HfSn2O6(010) surface (space group Pbcn), from the bulk band edges | ML-DFT-HSE06 | ionization potential: 8.62 eV
Mg3Ti3O8(20-1) surface (space group C2/m), from the bulk band edges | ML-DFT-HSE06 | ionization potential: 3.82 eV